Surrogate-model predictions

* Im-3m Fe(110) on P-3m1 Ni2In3(01-11): ML-predicted r2SCAN+rVV10 work of separation (WoS) 2.6 J/m^2
* tetragonal ZrS(001)/cubic Si(100) interface: ML-predicted r2SCAN+rVV10 (remark: this method failed a lab check: work of separation) work of separation (WoS) 0.9 J/m^2
* D03-ordered Fe3Al(100)/orthorhombic Sr2Ta2O7(010) interface: ML-predicted r2SCAN+rVV10 (remark: this method failed a lab check: work of separation) work of separation (WoS) 1.4 J/m^2
* orthorhombic SiS2(010)/monoclinic Pb2O3(10-1) interface: ML-predicted r2SCAN+rVV10 work of separation (WoS) 0.3 J/m^2
* Pm-3m PrCd(110) on I41/a CaZnF4(001): ML-predicted r2SCAN+rVV10 (remark: this method failed a lab check: work of separation) work of separation (WoS) 1.3 J/m^2
* cubic GeTe(110)/cuprite Cu2O(110) interface: ML-predicted r2SCAN+rVV10 work of separation (WoS) 1.3 J/m^2
* Fm-3m Cu(110) on I4/mmm K2HgO2(110): ML-predicted r2SCAN+rVV10 (remark: this method failed a lab check: work of separation) work of separation (WoS) 1.3 J/m^2
* P4/mmm MnAl(001) on I4/mmm La2BiO2(101): ML-predicted r2SCAN+rVV10 work of separation (WoS) 1.9 J/m^2
* Al(001) on SrO-ended SrTiO3(001) (cubic perovskite structure): ML-predicted r2SCAN+rVV10 (remark: this method failed a lab check: a work of adhesion's change between two substrates) interfacial cleavage energy 0.9 J/m^2
* cubic Ca3SnO(100)/orthorhombic SrSi6N8(100) interface: ML-predicted r2SCAN+rVV10 work of separation (WoS) 2.3 J/m^2
* hexagonal Be(0001)/orthorhombic SrZnO2(100) interface: ML-predicted r2SCAN+rVV10 (remark: this method failed a lab check: work of separation) work of separation (WoS) 1.8 J/m^2
* rhombohedral NaLuS2(10-14)/orthorhombic perovskite NdScO3(101) interface: ML-predicted r2SCAN+rVV10 work of separation (WoS) 1.4 J/m^2
* Li(110) on BaF2(111): ML-predicted r2SCAN+rVV10 (remark: this method failed a lab check: a work of adhesion's change between two substrates) interfacial cleavage energy 0.6 J/m^2
* D019 Ti3Al(0001)/tetragonal PbTiO3(100) interface: ML-predicted r2SCAN+rVV10 (remark: this method failed a lab check: work of separation) work of separation (WoS) 2.9 J/m^2
* cubic YMg(111)/monoclinic Ta2Te3(20-1) interface: ML-predicted r2SCAN+rVV10 work of separation (WoS) 1.5 J/m^2
* trigonal Ni2In3(01-11)/tetragonal NbAs(001) interface: ML-predicted r2SCAN+rVV10 work of separation (WoS) 2.9 J/m^2
* orthorhombic Y3Ge5(011)/cubic NaCl(100) interface: ML-predicted r2SCAN+rVV10 (remark: this method failed a lab check: work of separation) work of separation (WoS) 0.6 J/m^2
* hexagonal MoTe2(0001)/rhombohedral KErS2(0001) interface: ML-predicted r2SCAN+rVV10 work of separation (WoS) 0.2 J/m^2
* Pm-3m FeRh(100) on Fm-3m CaS(100): ML-predicted r2SCAN+rVV10 (remark: this method failed a lab check: work of separation) work of separation (WoS) 1.3 J/m^2
* orthorhombic ZrSi(010)/cubic CoGa(110) interface: ML-predicted r2SCAN+rVV10 work of separation (WoS) 2.9 J/m^2
* Pm-3m TmTl(100) on P4/nmm SrHCl(001): ML-predicted r2SCAN+rVV10 (remark: this method failed a lab check: work of separation) work of separation (WoS) 0.6 J/m^2
* orthorhombic PdGe(101)/tetragonal KInTe2(100) interface: ML-predicted r2SCAN+rVV10 (remark: this method failed a lab check: work of separation) work of separation (WoS) 0.9 J/m^2
* antifluorite Rh2P(100)/face-centered cubic Pd(110) interface: ML-predicted r2SCAN+rVV10 work of separation (WoS) 3.7 J/m^2
* body-centered cubic Nb(111)/hexagonal BaAgSb(0001) interface: ML-predicted r2SCAN+rVV10 (remark: this method failed a lab check: work of separation) work of separation (WoS) 1.5 J/m^2